Estimated by a model fitted to DFT

{"formula": "tetragonal TiGa₃(101)/hexagonal Sm(0001) stack", "xc": "ML-r²SCAN+rVV10", "ideal work of separation (W_sep) [J/m2]": 2.7}
{"formula": "orthorhombic RuB₂(110)/tetragonal SnF₄(001) stack", "xc": "ML-r²SCAN+rVV10", "remark": "this method failed a lab check: work of separation", "ideal work of separation (W_sep) [J/m2]": 0.81}
{"formula": "hexagonal WN(101̄0)/hexagonal TaB₂(101̄1) stack", "xc": "ML-r²SCAN+rVV10", "ideal work of separation (W_sep) [J/m2]": 1.76}
{"formula": "cubic Ta(110)/tetragonal TiAl₃(101) stack", "xc": "ML-r²SCAN+rVV10", "ideal work of separation (W_sep) [J/m2]": 3.81}
{"formula": "orthorhombic ScAlN₂(010) [wurtzite (10-10)]/monoclinic TiS₃(001) stack", "xc": "ML-r²SCAN+rVV10", "ideal work of separation (W_sep) [J/m2]": 0.87}
{"formula": "cubic Pd(111)/cubic CuI(110) stack", "xc": "ML-r²SCAN+rVV10", "remark": "this method failed a lab check: work of separation", "ideal work of separation (W_sep) [J/m2]": 1.36}
{"formula": "orthorhombic NaMgF₃(010)/cubic LiBr(100) stack", "xc": "ML-r²SCAN+rVV10", "ideal work of separation (W_sep) [J/m2]": 0.68}
{"formula": "Pm-3m HoRh(110) on Fm-3m Au(111)", "xc": "ML-r²SCAN+rVV10", "ideal work of separation (W_sep) [J/m2]": 2.79}
{"formula": "tetragonal PdHg(101)/hexagonal NbSi₂(101̄1) stack", "xc": "ML-r²SCAN+rVV10", "ideal work of separation (W_sep) [J/m2]": 2.61}
{"formula": "cubic Pd(111)/hexagonal TaSi₂(0001) stack", "xc": "ML-r²SCAN+rVV10", "ideal work of separation (W_sep) [J/m2]": 5.06}
{"formula": "Pm-3m FeCo(110) on P63/mmc Ru(10-11)", "xc": "ML-r²SCAN+rVV10", "ideal work of separation (W_sep) [J/m2]": 5.01}
{"formula": "rhombohedral SrSn₂As₂(0001)/cubic TmMg(100) stack", "xc": "ML-r²SCAN+rVV10", "ideal work of separation (W_sep) [J/m2]": 1.98}
{"formula": "cubic ThN(100)/cubic Ni(100) stack", "xc": "ML-r²SCAN+rVV10", "ideal work of separation (W_sep) [J/m2]": 3.1}
{"formula": "cubic Cu₃TaSe₄(110)/monoclinic Cu₂GeSe₃(010) stack", "xc": "ML-r²SCAN+rVV10", "ideal work of separation (W_sep) [J/m2]": 0.7}
{"formula": "C2/m Nb6C5(11-1) on P-3m1 TiSe2(0001)", "xc": "ML-r²SCAN+rVV10", "ideal work of separation (W_sep) [J/m2]": 1.86}
{"formula": "cubic Au(110)/orthorhombic ZrGe₂(010) stack", "xc": "ML-r²SCAN+rVV10", "ideal work of separation (W_sep) [J/m2]": 2.41}
{"formula": "orthorhombic TaB(001)/cubic Mo(100) stack", "xc": "ML-r²SCAN+rVV10", "ideal work of separation (W_sep) [J/m2]": 5.71}
{"formula": "La(001) bonded to Si-terminated X1 oxyorthosilicate-type La₂SiO₅(010)", "xc": "ML-r²SCAN+rVV10", "remark": "this method failed a lab check: a work of adhesion's change between two substrates", "separation work [J/m2]": 1.16}
{"formula": "rhombohedral MgAl₂Se₄(0001)/hexagonal ZnO(0001)B stack", "xc": "ML-r²SCAN+rVV10", "ideal work of separation (W_sep) [J/m2]": 0.4}
{"formula": "orthorhombic TiSi(110)/monoclinic Ni₃Sn₄(201̄) stack", "xc": "ML-r²SCAN+rVV10", "ideal work of separation (W_sep) [J/m2]": 2.57}
{"formula": "Co(0001) on CaCO3(10−14) (calcite structure)", "xc": "ML-r²SCAN+rVV10", "remark": "this method failed a lab check: a work of adhesion's change between two substrates", "separation work [J/m2]": 0.72}
{"formula": "C2/c Cu6Sn5(100) on Fd-3m LaNi2(110)", "xc": "ML-r²SCAN+rVV10", "ideal work of separation (W_sep) [J/m2]": 2.67}
{"formula": "cubic La₂Hf₂O₇(110)/cubic PrN(100) stack", "xc": "ML-r²SCAN+rVV10", "ideal work of separation (W_sep) [J/m2]": 0.85}
{"formula": "trigonal HfTe₂(0001)/tetragonal BaTiO₃(100) stack", "xc": "ML-r²SCAN+rVV10", "remark": "this method failed a lab check: work of separation", "ideal work of separation (W_sep) [J/m2]": 0.43}
{"formula": "cubic LaMg(110)/tetragonal Hf₅Te₄(110) stack", "xc": "ML-r²SCAN+rVV10", "ideal work of separation (W_sep) [J/m2]": 1.32}
{"formula": "hexagonal WN(101̄0)/rhombohedral HgIn(011̄2) stack", "xc": "ML-r²SCAN+rVV10", "ideal work of separation (W_sep) [J/m2]": 0.9}
{"formula": "orthorhombic GdGaO₃(100)/monoclinic PbTi₃O₇(100) stack", "xc": "ML-r²SCAN+rVV10", "ideal work of separation (W_sep) [J/m2]": 1.68}
{"formula": "tetragonal CuAu(110)/hexagonal ZrB₂(112̄0) stack", "xc": "ML-r²SCAN+rVV10", "ideal work of separation (W_sep) [J/m2]": 3.29}
{"formula": "orthorhombic ZrSi(010)/hexagonal Ti(101̄1) stack", "xc": "ML-r²SCAN+rVV10", "ideal work of separation (W_sep) [J/m2]": 4.16}
{"formula": "La(111) bonded to Ti-terminated 211 MAX-type Ti₂GaC(0001)", "xc": "ML-r²SCAN+rVV10", "remark": "this method has passed no lab check, and failed one on pairs that react", "separation work [J/m2]": 2.76}
{"formula": "I4/mmm Ba2ZnN2(110) on Fd-3m Ge(100)", "xc": "ML-r²SCAN+rVV10", "ideal work of separation (W_sep) [J/m2]": 1.25}
{"formula": "cubic YZn(100)/orthorhombic V₃B₄(112) stack", "xc": "ML-r²SCAN+rVV10", "ideal work of separation (W_sep) [J/m2]": 3.15}